Surrogate-model predictions (not simulated directly):

compound  method  remark  Schottky barrier height for electrons [eV]
PdTe deposited on AlN(101̄0)  ML-r²SCAN with HSE06 band edges  this method failed a lab check  3.10
Hf₂Si deposited on Ge(111)  ML-r²SCAN with HSE06 band edges  this method failed a lab check  0.55
Hf₅Sn₃ deposited on c-BN(001)  ML-r²SCAN with HSE06 band edges  this method failed a lab check  3.03
Mg2La on InAs(110)  ML-r²SCAN with HSE06 band edges  this method failed a lab check  -0.55
RhAs deposited on Cd₂SeTe(110)  ML-r²SCAN with HSE06 band edges  this method failed a lab check  0.06
PdCu₃ deposited on Ge(111)  ML-r²SCAN with HSE06 band edges  this method failed a lab check  0.64
Zr₂Co deposited on AlGaAs₂(001)  ML-r²SCAN with HSE06 band edges  this method failed a lab check  0.73
VPd₂ deposited on 4H-SiC(0001̄)  ML-r²SCAN with HSE06 band edges  this method failed a lab check  1.17
VRh deposited on InP(001)  ML-r²SCAN with HSE06 band edges  this method failed a lab check  0.37
NbGa₃ deposited on Si(111), with segregated Au  ML-r²SCAN with HSE06 band edges  this method failed a lab check  0.62
HfGa3 on Ge(111)  ML-r²SCAN with HSE06 band edges  this method failed a lab check  0.56
YRh₂ deposited on Si(110), with segregated Be  ML-r²SCAN with HSE06 band edges  this method failed a lab check  0.57
MoPt2Si3 on AlGaN2(0001)  ML-r²SCAN with HSE06 band edges  this method failed a lab check  1.47
V₃Rh deposited on AlGaN₂(0001)  ML-r²SCAN with HSE06 band edges  this method failed a lab check  0.80
NbRh deposited on AlGaSb₂(110)  ML-r²SCAN with HSE06 band edges  this method failed a lab check  0.45
TaAl₃ deposited on Ge(111)  ML-r²SCAN with HSE06 band edges  this method failed a lab check  0.60
Ta₃Sn deposited on AlGaSb₂(001)  ML-r²SCAN with HSE06 band edges  this method failed a lab check  0.55
PdCu3 on InGaAs2(001)  ML-r²SCAN with HSE06 band edges  this method failed a lab check  0.01
Cr3Si on 4H-SiC(0001)  ML-r²SCAN with HSE06 band edges  this method failed a lab check  1.23
TiRh₃ deposited on 4H-SiC(0001)  ML-r²SCAN with HSE06 band edges  this method failed a lab check  1.55
TaB deposited on BP(001)  ML-r²SCAN with HSE06 band edges  this method failed a lab check  1.17
V₃Pt deposited on Si(001), with segregated As  ML-r²SCAN with HSE06 band edges  this method failed a lab check  0.48
NbAu₂ deposited on Si(001), with segregated In  ML-r²SCAN with HSE06 band edges  this method failed a lab check  0.57
ZrC deposited on Si(111)  ML-r²SCAN with HSE06 band edges  this method failed a lab check  0.34